Predictions of a model fitted to DFT for materials that may not exist (not simulated directly):

At the ML-r²SCAN level, largely disordered CaMg on amorphous ZrO2 with 2 O/nm² between them (remark: a learned potential made the glass; this method failed a lab check) shows an eWF of 3.4 eV.